Estimates, from a fitted model

For each compound: ML-estimated energy gap [electron volts]; ML-estimated hardness [GPa]; ML-estimated bulk modulus [GPa]
BaMn(GeO3)2 [C2/c] | 3.23, 5.4, 85
TaTl2NaS4 | 2.36, 1.04, 24.1
ZnAgRhS3 | 1.30, 2.70, 83
TlInS4Pb | 1.59, 1.06, 29.3
Cs0.5K0.5SmGeSe4 | 2.21, 2.04, 22.4
Pr2B2TeO9 [P-1] | 4.09, 7.4, 125
Ba2As2S0.4Se4.6 | 1.52, 1.30, 28.8
CrTeI | 0.79, 1.78, 19.5